Approximate values from a learned model for real and hypothetical materials (not calculations).

Formula & Symmetry & Case & Functional & Remark & Result \\
\hline
LuTe3 & Cmcm & (010) surface & ML-r²SCAN+rVV10 & - & surface energy σ 0.19 J/m2 \\
Ba2 Ge1 Pd5 & I4mm & - & ML-DFT-r2SCAN & - & predicted band gap 0.00 eV \\
monolayer HfSe2 on Co(0001) & - & - & ML-r²SCAN+rVV10 & - & unrelaxed work of separation W_sep 1.03 J/m2 \\
ZnO/AlGaN (Al content 12.5%) heterojunction (substrate: GaN(0001)) & - & - & ML-HSE06 + spin-orbit coupling & this method failed a lab check & E_v(ZnO) - E_v(Al0.125Ga0.875N) 0.18 eV \\